| Compound | Theory | Remark | Predicted Tauc gap [eV] |
|---|---|---|---|
| As0.08Te0.49Se0.43 glass | ML-r2SCAN with HSE06's shift | a learned potential made the glass; this method failed a lab check | 0.72 |
| amorphous B40Na36Nb18Zr6 oxide | ML-r2SCAN with HSE06's shift | a learned potential made the glass; this method failed a lab check | 4.70 |
| Al0.61P0.23Zr0.16O1.81 glass | ML-r2SCAN with HSE06's shift | a learned potential made the glass; this method failed a lab check | 5.72 |
| Bi0.52Nb0.48O1.98 glass | ML-r2SCAN with HSE06's shift | a learned potential made the glass; this method failed a lab check | 3.74 |